Surrogate-model predictions

Crystal & Functional & Remark & Work of separation [J/m^2] \\
\hline
P63/mmc Ti2AlC(0001) on P42/mmc PtS(101) & estimated r2SCAN+rVV10 & this method failed a lab check: work of separation & 3.9 \\
orthorhombic BeSiN$_2$(010)/NaCl-type TmN(100) interface & estimated r2SCAN+rVV10 & - & 2.82 \\
tetragonal Nb$_3$B$_2$(110)/face-centered cubic Pd(110) interface & estimated r2SCAN+rVV10 & - & 4.77 \\
FeSi-type PdGa(100)/monoclinic Ta$_2$Te$_3$(20-1) interface & estimated r2SCAN+rVV10 & - & 0.83 \\
cubic AlP(110)/α-SrTa$_2$O$_6$(100) interface & estimated r2SCAN+rVV10 & - & 1.53 \\
cubic ScPd$_3$(110)/orthorhombic BaPdS$_2$(110) interface & estimated r2SCAN+rVV10 & this method failed a lab check: work of separation & 1.67 \\
hexagonal Zr$_5$Si$_3$(10-10)/cubic ScSe(100) interface & estimated r2SCAN+rVV10 & - & 1.93 \\
P6/mmm YB2(10-10) on Fd-3m LiGa(111) & estimated r2SCAN+rVV10 & - & 2.97 \\